A fitted model's guesses for possibly hypothetical materials (not first-principles results):

| compound | symmetry | theory | direct absorption onset at α = 1 μm⁻¹ [eV] |
|---|---|---|---|
| CaMgTiNb<sub>2</sub>N<sub>6</sub> | P2<sub>1</sub> | ML-r2SCAN shifted to the HSE06 gap | 2.30 |
| Si<sub>11</sub>H<sub>7</sub>Cl<sub>3</sub>V<sub>2</sub>O | P-1 | ML-r2SCAN+rVV10 shifted to the HSE06 gap | 2.21 |
| titanium vanadium oxide TiV<sub>3</sub>O<sub>9</sub> | R32 | ML-r2SCAN+U shifted to the HSE06 gap | 1.80 |
| C<sub>13</sub>HF<sub>9</sub>N<sub>2</sub> | P-1 | ML-r2SCAN+rVV10 shifted to the HSE06 gap | 2.63 |
| C6H18N8O6Se2 | P-1 | ML-r2SCAN+rVV10 shifted to the HSE06 gap | 4.48 |
| Cs4US5 | I-4m2 | ML-r2SCAN shifted to the HSE06 gap+SOC | 2.10 |
| BaSrW2O2N4 | Pc | ML-r2SCAN shifted to the HSE06 gap | 2.16 |
| potassium magnesium zinc phosphide KMg<sub>3</sub>ZnP<sub>3</sub> | R-3m | ML-r2SCAN shifted to the HSE06 gap | 2.26 |